Estimates from a network trained on simulations for real and hypothetical materials (not first-principles results).

When the silicon(100)/SrVO$_{3}$ interface, with interfacial Ir is calculated with ML-r2SCAN, the interface energy is -1.2 J/m².

When the (11$\bar{2}$1) Nb$_{3}$Mn$_{8}$Ru surface in P3m1, #156 is calculated with ML-r2SCAN, the work function is 4.1 eV.

We ran ML-r2SCAN+rVV10 on C$_{6}$H$_{8}$FeO$_{4}$ in C2/c, #15 and found that its formation energy is -0.5 eV/atom.

We ran ML-r2SCAN+rVV10 on the (111) KCeAuSe$_{3}$ surface in Cmcm, #63 and found that its surface energy is 0.5 J/m2.

We ran ML-r2SCAN+rVV10 with HSE06 band edges on monolayer GeS on Zn(0001) (remark: this method failed a lab check) and found that its electron barrier is 0.9 eV.

When 4H-SiC with an a-Al$_{0.5}$Si$_{0.5}$N$_{1.17}$ overlayer is calculated with ML-r2SCAN with hybrid band edges (remark: a learned potential made the glass; this method failed a lab check), the electron barrier is 0.9 eV.

We ran ML-r2SCAN and r2SCAN+rVV10 on Rb$_{2}$CdBr$_{2}$Cl$_{2}$ in P$\bar{3}$m1, #164 and found that its static dielectric constant is 6.3.

When melt-quenched amorphous Sb$_{39}$Mg$_{46}$Se$_{15}$ is calculated with ML-r2SCAN with HSE06's shift (remark: a learned potential made the glass; this method failed a lab check), the predicted Tauc gap is 1.4 eV.

We ran ML-r2SCAN on Mn$_{3}$FeAl$_{4}$ in P4/mmm, #123 and found that its bulk modulus is 109 GPa.

We ran ML-r2SCAN on the (111) PbTi$_{7}$Zr$_{8}$O$_{32}$ surface in I$\bar{4}$2m, #121 and found that its surface energy is 1.3 J/m2.

When a Na antisite on the S site in K$_{2}$Na$_{2}$Sn$_{2}$GeS$_{6}$ in P$\bar{1}$, #2 is calculated with ML-HSE06 (remark: further charges may be stable), the transition level above valence band (0/-1) is 1.8 eV.

We ran an ML model of a learned potential on melt-quenched amorphous Ge$_{20}$Sb$_{13}$Te$_{58}$Se$_{9}$ and found that its density is 5.4 g/cm³.